compound & symmetry & method & result \\
\hline
B1 MgO(100) on top of calcium ferrite-type SrIn$_2$O$_4$(101), lattice match 2 & - & ML-r²SCAN+rVV10 with HSE06 band edges & E$_v$(MgO) - E$_v$(SrIn$_2$O$_4$) 0.4 eV \\
Y$_5$AgS$_8$ & No. 82 & ML-DFT (r2SCAN) & high-frequency dielectric constant ε$_∞$ 7.5 \\